Formula	Space group	Case	Functional	Remark	Result
Zr$_{6}$Rh$_{5}$Ir	I4/mmm, no. 139	-	ML-DFT-r2SCAN	-	estimated band gap 0.00 eV
Ti$_{3}$Te$_{7}$	P2$_{1}$/m, no. 11	Ti_Te + Te_Ti antisite pair, charge: 0	ML-r2SCAN+rVV10	-	site-exchange energy for two neighboring atoms 2.85 eV
amorphous Sb33Ta23Y23Sr21 oxide	-	-	ML-DFT-HSE06	a learned potential made the glass	estimated band gap E$_{g}$ including band-tail states 4.57 eV
film of monoclinic HfO$_{2}$(11$\bar{1}$) on cubic SrF$_{2}$(111)	-	-	ML-r2SCAN+rVV10	this method failed a lab check	interfacial work of separation 1.29 J/m^2
MoIrPt$_{2}$	I4/mmm, no. 139	-	ML-DFT-r2SCAN	-	ΔE$_{f}$ -0.26 eV per atom
silicon(IV) selenide(100) surface	I$\bar{4}$2d, no. 122	-	ML-r2SCAN+rVV10	-	surface energy σ 0.71 J/m^2
NaTl2BiF6	P21/c	-	ML-DFT-r2SCAN	-	ΔE$_{f}$ -2.40 eV per atom
CaSn$_{4}$Ge$_{5}$O$_{16}$	P$\bar{1}$, no. 2	-	ML-DFT-HSE06	-	estimated band gap 3.10 eV
Tb$_{2}$SrTiO$_{6}$	P2$_{1}$/c, no. 14	-	ML-r2SCANh	-	high-frequency dielectric constant 4.27
strontium metaantimonate(21$\bar{3}$0) surface	P$\bar{3}$1m, no. 162	from the bulk band edges	ML-DFT-HSE06	-	IP 8.59 eV
La$_{3}$Ga$_{3}$Sb$_{2}$Pd$_{6}$Ru$_{3}$(10$\bar{1}$0) surface	P$\bar{6}$, no. 174	-	ML-DFT-r2SCAN	-	WF 3.61 eV
melt-quenched amorphous Ta-Lu-Al-O (cation ratio Ta:Lu:Al = 53:26:21)	-	-	ML-r2SCAN+rVV10	a learned potential made the glass	mass density 7.48 g/cm^3
rutile-type GeO$_{2}$(110) covered by Os(0001)	-	-	ML-r2SCAN+rVV10 with HSE06 band edges	-	n-SBH 1.15 eV
Sr solute in Co at 900 K	-	-	ML-DFT-r2SCAN	-	intergranular segregation free energy -1.97 eV
NaGa$_{4}$I$_{5}$	I4/m, no. 87	-	ML-r2SCAN+rVV10	-	ΔE$_{f}$ -0.51 eV per atom
In0.0625Al0.6875Ga0.25Sb/In0.5Al0.5As0.75Sb0.25 on In0.75Al0.25As(001)	-	-	ML-HSE06 + spin-orbit coupling	this method failed a lab check	CBM of the second layer relative to the first layer -0.52 eV
Sc$_{12}$Be$_{4}$AlPd$_{4}$Au$_{3}$	P$\bar{6}$m2, no. 187	-	ML-DFT-r2SCAN	-	ρ(300 K) 86 μΩ·cm
Ti$_{2}$Zr$_{5}$Ga$_{4}$P$_{3}$(01$\bar{1}$5) surface	R$\bar{3}$m, no. 166	-	ML-DFT-r2SCAN	-	surface energy σ 1.56 J/m^2
Li$_{4}$BeAl$_{6}$SiO$_{8}$N$_{4}$(010) surface	Pmn2$_{1}$, no. 31	-	ML-r2SCAN+rVV10	-	IP 4.93 eV
trigonal Pr$_{2}$O$_{2}$Se(01$\bar{1}$1) deposited on cubic HfO$_{2}$(111)	-	-	ML-r2SCAN+rVV10 with HSE06 band edges	4f levels left out	VBM of the film relative to the substrate 1.95 eV
Hf$_{6}$Zr$_{2}$TaGa$_{3}$Rh(110) surface	P4mm, no. 99	-	ML-DFT-r2SCAN	-	WF 4.13 eV
MnP-type rhodium monogermanide(001) surface	-	-	an ML model of the study of adsorption in HSE06+D4 (starting from r2SCAN's structures)	-	Cl adsorption energy (HSE06+D4) -1.12 eV
Li$_{7}$Cr$_{16}$InTe$_{32}$	P6$_{3}$mc, no. 186	-	ML-DFT-HSE06	-	estimated band gap 0.00 eV
Na$_{2}$SnTeP$_{2}$	Pmc2$_{1}$, no. 26	-	ML-r2SCAN+rVV10	-	bulk modulus K 30.5 GPa
β-Al$_{0.5}$Ga$_{1.5}$O$_{3}$/β-Al$_{0.5}$In$_{0.25}$Ga$_{1.25}$O$_{3}$ heterojunction grown on β-In$_{0.5}$Ga$_{1.5}$O$_{3}$($\bar{2}$01)	-	-	an ML model of a dielectric-dependent hybrid + spin-orbit coupling	this method failed a lab check	VBM of the first layer relative to the second layer -0.07 eV
perovskite SmTiO$_{3}$	-	-	ML-r2SCAN+U	without LO-TO splitting	highest phonon wavenumber at q = 0 (without LO–TO splitting) 656 cm-1
Ca$_{3}$Mg$_{9}$Sb$_{4}$N$_{2}$Cl$_{6}$	P$\bar{1}$, no. 2	-	ML-r2SCAN+rVV10	-	m$_{e}$* 0.45 m_0
Sr4Zn5Sn6Pd12S18	I4/mmm	-	ML-DFT-r2SCAN	-	estimated band gap 0.00 eV
La$_{13}$Sc$_{3}$O$_{16}$	Pm$\bar{3}$m, no. 221	-	ML-DFT-r2SCAN	-	estimated band gap 0.00 eV
ordered Zr$_{0.125}$Ti$_{0.875}$O$_{2}$	Immm, no. 71	-	ML-r2SCAN+U and HSE06	-	high-frequency dielectric constant 5.94
KCaAcBr6	P-31c	Ca and Ac on each other's sites, charge: 0	ML-r2SCAN+rVV10	-	site-exchange energy for two neighboring atoms 0.40 eV
Sc$_{3}$GaPd$_{4}$	P4/mmm, no. 123	-	ML-DFT-r2SCAN	-	ω$_{p}$ 5.37 eV